A fitted model's guesses for materials that may not exist:

With ML-r2SCAN, we obtain for the (112) surface of InNi₆Si (P4/mmm, No. 123) a meta-GGA (r2SCAN) adsorption energy for *S of -2.13 eV. With ML-r2SCAN+rVV10, we obtain for melt-quenched amorphous Ge₁₇Se₁₅Te₆₈ (remark: a learned potential made the glass) a density ρ of 5.28 g/cm³. With ML-r2SCAN+U, we obtain for PuV₂P₂WO₁₄ (Ima2, No. 46) (temperature: 300 K) a κ_lat without phonon-isotope scattering of 2.56 W/(m K). Calculations on melt-quenched amorphous As₂₅Ge₂₁S₃₂Se₄Si₁₈ with an ML model of a learned potential yield a density ρ of 3.20 g/cm³. With ML-r2SCAN+rVV10, we obtain for Pt₃Sn₃Cu₅In₂ (R-3m, No. 166) a G-modulus of 37.5 GPa. With ML-r2SCAN, we obtain for Ag2O (Fm-3m) (remark: without LO-TO splitting) a highest phonon wavenumber at q = 0 (without LO–TO splitting) of 363 1/cm. Calculations on melt-quenched amorphous LaSiYOxNy (La:Si:Y = 51:42:7, O:N = 86:14) with an ML model of a learned potential yield a density ρ of 4.95 g/cm³. With ML-r2SCAN, we obtain for IrCo₂MgB (P4/mmm, No. 123) a G-modulus of 92 GPa. With ML-r2SCAN, we obtain for a neutral missing aluminum atom (v_Al) in Al₂SiTe (C2, No. 5) (aluminum-rich environment) a defect formation enthalpy ΔHf of 2.39 eV. With ML-r2SCAN+rVV10, we obtain for Fm-3m rubidium chloride (100) with a Fm-3m barium fluoride (111) overlayer, fit 2 (remark: this method failed a lab check) a W_sep of 0.27 J m-2. With ML-r2SCANh, we obtain for AuAgCu₂Se₂ (Cm, No. 8) (remark: without LO-TO splitting) a highest phonon wavenumber at q = 0 (without LO–TO splitting) of 256 1/cm. Calculations on the CdSSe (56.25% Se)/Zn₀.₁₂₅Cd₀.₁₈₇₅Mg₀.₆₈₇₅Se heterojunction, (001) orientation, at the in-plane lattice constant of AlAs₀.₃₇₅Sb₀.₆₂₅ with ML-HSE06+SOC (remark: this method failed a lab check) yield a CBO (second layer relative to the first layer) of 0.88 eV. Calculations on CuInSnS (R-3m) with ML-TASK yield an estimated band-gap energy of 0.00 eV. With ML-r2SCAN+rVV10 with HSE06 band edges, we obtain for Pd(111) on GaN(11−20) (wurtzite structure) an electron barrier height of 1.61 eV. With ML-r2SCAN+rVV10, we obtain for La₃AgS₅ (C2/m, No. 12) a B0 of 67 GPa. With ML-r2SCAN, we obtain for Sc₄B (P-6m2, No. 187) a mean linear CTE at room temperature of 9.6 ppm/°C. With ML-r2SCAN, we obtain for melt-quenched amorphous Ge₀.₄₂Zn₀.₂₆In₀.₁₉Ba₀.₁₃O₁.₅₁₅ (remark: a learned potential made the glass) a low-frequency dielectric constant of 11.5. With ML-r2SCAN, we obtain for a-Co₁₄Ge₆Nb₈₀ (remark: a learned potential made the glass) a density ρ of 8.36 g/cm³. Calculations on the Pmc2₁ ScAlN₂(010) [wurtzite (10-10)]/P4₂/mnm titanium dioxide (100) heterojunction, fit 2 with ML-r2SCAN+rVV10 with HSE06 band edges yield a VBO (film relative to the substrate) of 1.56 eV. Calculations on Ba5Ga2As (I4/mcm) with ML-r2SCAN yield an unscreened plasma frequency of 1.40 eV. With ML-r2SCAN, we obtain for melt-quenched amorphous Se₂₂Si₂₄Te₅₄ (remark: a learned potential made the glass) a low-frequency dielectric constant of 11.5. With ML-r2SCAN, we obtain for Th2Cu2Tl (Cmmm) an unscreened plasma frequency of 3.74 eV. Calculations on interstitial hydrogen (Hᵢ) in ordered GeTe₀.₈₇₅Se₀.₁₂₅ (R3m, No. 160) with ML-r2SCAN with HSE06 band edges (remark: further charges may be stable) yield an ε(+1/0) − Ev of 0.36 eV. With ML-r2SCAN+D3, we obtain for amorphous Ge12Si16Sb13S50Se9 (remark: a learned potential made the glass) an energy of formation (E_form) of -0.39 eV/atom. Calculations on the InGaN (25% In)/In₀.₁₂₅Al₀.₅Ga₀.₃₇₅N heterojunction, (0001) orientation, at the in-plane lattice constant of ZnO with ML-HSE06+SOC (remark: this method failed a lab check) yield a VBO (first layer relative to the second layer) of 0.39 eV. Calculations on In0.6875Ga0.3125As0.75P0.25/In0.25Al0.6875Ga0.0625As on GaAs(001) with ML-HSE06+SOC (remark: this method failed a lab check) yield a CBO (second layer relative to the first layer) of 0.65 eV. Calculations on Gd3CuO6 (Amm2) with ML-HSE06, on the structure from r2SCAN+U yield an electronic dielectric constant of 4.60. Calculations on Sn₂YSrSbSe₈ (Pnma, No. 62) with ML-r2SCAN+rVV10 (remark: without LO-TO splitting) yield a highest phonon wavenumber at q = 0 (without LO–TO splitting) of 238 1/cm. Calculations on the (10-17) surface of Al₄ZnAs₄S (R3m, No. 160) (from the bulk band edges) with ML-r2SCAN+rVV10 yield an ionization potential (IP) of 5.56 eV. With ML-r2SCAN, we obtain for the dilute limit of Pb doping in bcc wolfram a heat of solution ΔH_sol from the pure element of 3.62 eV. Calculations on a-Hf₁₇Mg₆₃Ni₁₀Ta₁₀ with ML-r2SCAN (remark: a learned potential made the glass) yield a density ρ of 5.60 g/cm³. Calculations on melt-quenched amorphous Hf₀.₄₆Zr₀.₃Ta₀.₁₃La₀.₁₁O₂.₀₁ with ML-r2SCAN+rVV10 (remark: a learned potential made the glass) yield a formation energy relative to the pure elements of -3.64 eV/atom.